Machine-learning estimates, not calculations

| crystal | method | remark | work of separation [J/m^2] |
|---|---|---|---|
| TmIn3(110) [Pm-3m]/HfSi2(010) [Cmcm] stack | surrogate r2SCAN+rVV10 | - | 2.3 |
| P63/mmc Nb2GaC(0001) on R-3m KLaO2(0001) | surrogate r2SCAN+rVV10 | this method failed a lab check: work of separation | 0.4 |
| Cr5B3(001) [I4/mcm]/Zn(10-10) [P6_3/mmc] stack | surrogate r2SCAN+rVV10 | - | 3.9 |
| Y3Ge5(011) [Fdd2]/PtGe(011) [Pnma] stack | surrogate r2SCAN+rVV10 | - | 1.8 |
| I4/mmm NbGa3(001) on Pnma Ca2Ge(001) | surrogate r2SCAN+rVV10 | this method failed a lab check: work of separation | 1.5 |
| MgB2(0001) [P6/mmm]/PaAs2(001) [P4/nmm] stack | surrogate r2SCAN+rVV10 | - | 2.5 |
| YIr2(110) [Fd-3m]/Ti5Si3(10-11) [P6_3/mcm] stack | surrogate r2SCAN+rVV10 | - | 4.9 |
| FeNi(101) [P4/mmm]/TaRu(110) [P4/mmm] stack | surrogate r2SCAN+rVV10 | - | 4.7 |